A fitted model's guesses for real and hypothetical materials (not simulated directly):

## MoSn/amorphous HfO2
ML-r2SCAN meta-GGA results
remark: a learned potential made the glass
unrelaxed interfacial separation energy per unit area: 0.47 J/m2

## MoZn on amorphous ZrO2
ML-r2SCAN meta-GGA results
remark: a learned potential made the glass
unrelaxed interfacial separation energy per unit area: 1.28 J/m2

## Mg3Pt/amorphous Al2O3, with 4.5 O/nm² at the interface
ML-r2SCAN meta-GGA results
remark: a learned potential made the glass
unrelaxed interfacial separation energy per unit area: 2.99 J/m2

## SbCu/amorphous ZrO2
ML-r2SCAN meta-GGA results
remark: a learned potential made the glass
unrelaxed interfacial separation energy per unit area: 0.26 J/m2

## Cu3Ru/amorphous ZrO2
ML-r2SCAN meta-GGA results
remark: a learned potential made the glass
unrelaxed interfacial separation energy per unit area: 1.32 J/m2

## CaIr/amorphous ZrO2, with 7 O/nm² at the interface
ML-r2SCAN meta-GGA results
remark: a learned potential made the glass
unrelaxed interfacial separation energy per unit area: 3.16 J/m2

## LaBi on amorphous ZrO2
ML-r2SCAN meta-GGA results
remark: a learned potential made the glass
unrelaxed interfacial separation energy per unit area: 2.23 J/m2

## Mg3Ti/amorphous HfO2
ML-r2SCAN meta-GGA results
remark: a learned potential made the glass
unrelaxed interfacial separation energy per unit area: 2.04 J/m2

## crystalline HfWN2/amorphous ZrO2, with 2 O/nm² at the interface
ML-r2SCAN meta-GGA results
remark: a learned potential made the glass
unrelaxed interfacial separation energy per unit area: 4.52 J/m2

## Ti3Hf/amorphous Al2O3, with 4.5 O/nm² at the interface
ML-r2SCAN meta-GGA results
remark: a learned potential made the glass
unrelaxed interfacial separation energy per unit area: 2.97 J/m2

## Rh3Sn/amorphous Al2O3
ML-r2SCAN meta-GGA results
remark: a learned potential made the glass
unrelaxed interfacial separation energy per unit area: 0.81 J/m2

## crystalline Ni3Ru/amorphous ZrO2, with 4.5 O/nm² at the interface
ML-r2SCAN meta-GGA results
remark: a learned potential made the glass
unrelaxed interfacial separation energy per unit area: 2.22 J/m2

## crystalline MoMn/amorphous ZrO2, with 7 O/nm² at the interface
ML-r2SCAN meta-GGA results
remark: a learned potential made the glass
unrelaxed interfacial separation energy per unit area: 2.52 J/m2

## Ru3Hf/amorphous HfO2, with 2 O/nm² at the interface
ML-r2SCAN meta-GGA results
remark: a learned potential made the glass
unrelaxed interfacial separation energy per unit area: 3.26 J/m2

## crystalline Cu3Ni/amorphous Al2O3, with 2 O/nm² at the interface
ML-r2SCAN meta-GGA results
remark: a learned potential made the glass
unrelaxed interfacial separation energy per unit area: 1.63 J/m2

## AuMo/amorphous SiO2
ML-r2SCAN meta-GGA results
remark: a learned potential made the glass
unrelaxed interfacial separation energy per unit area: 0.20 J/m2

## BiGa/amorphous ZrO2, with 4.5 O/nm² at the interface
ML-r2SCAN meta-GGA results
remark: a learned potential made the glass
unrelaxed interfacial separation energy per unit area: 2.47 J/m2

## MoLa/amorphous ZrO2
ML-r2SCAN meta-GGA results
remark: a learned potential made the glass
unrelaxed interfacial separation energy per unit area: 3.35 J/m2

## largely disordered W3Cu/amorphous HfO2
ML-r2SCAN meta-GGA results
remark: a learned potential made the glass
unrelaxed interfacial separation energy per unit area: 2.91 J/m2

## Sc3Tl on amorphous Al2O3
ML-r2SCAN meta-GGA results
remark: a learned potential made the glass
unrelaxed interfacial separation energy per unit area: 3.24 J/m2

## Ti3Au on amorphous HfSiO4 with 7 O/nm² between them
ML-r2SCAN meta-GGA results
remark: a learned potential made the glass
unrelaxed interfacial separation energy per unit area: 2.23 J/m2

## largely disordered Cd3Al on amorphous ZrO2
ML-r2SCAN meta-GGA results
remark: a learned potential made the glass
unrelaxed interfacial separation energy per unit area: 1.29 J/m2

## crystalline Ir3TiN4/amorphous Al2O3, with 7 O/nm² at the interface
ML-r2SCAN meta-GGA results
remark: a learned potential made the glass
unrelaxed interfacial separation energy per unit area: 2.83 J/m2

## largely disordered Ni3Cu/amorphous ZrO2
ML-r2SCAN meta-GGA results
remark: a learned potential made the glass
unrelaxed interfacial separation energy per unit area: 1.61 J/m2